| Formula | Space group | Case | Method | Ionization energy [eV] |
|---|---|---|---|---|
| AgSr3F7 | Cmcm | (010) surface plane | ML-r²SCAN | 5.67 |
| AlCaLiN2 | P3m1 | (11-20) surface plane | ML-r²SCAN | 3.45 |
| NbCaF6 | C2/m | (11-1) surface plane | ML-r²SCAN | 4.25 |
| ordered CaI0.5Cl1.5 | C2/m | (001) surface plane | ML-r²SCAN+rVV10 | 7.37 |
| GaSCl | Pnnm | (010) surface plane | ML-r²SCAN+rVV10 | 7.91 |
| BeSiAs2 | Pna21 | (310) surface plane | ML-r²SCAN | 5.29 |
| ordered Mg0.625Zn0.375O | I4/mmm | (101) surface plane | ML-r²SCAN+D4 | 4.95 |
| lanthana | Cmc21 | (110) surface plane | ML-r²SCAN+U | 4.68 |
| Rb3AsTeSeS2 | Pnma | (011) surface plane | ML-r²SCAN | 4.75 |
| Sn4TiNpSr2Ba2S10 | C2/m | (10-1) surface plane | ML-r²SCAN | 3.81 |
| MoInF5 | C2/c | (11-2) surface | ML-r²SCAN | 5.54 |
| AuLaCaS3 | Cmcm | (130) surface plane | ML-r²SCAN+rVV10 | 4.63 |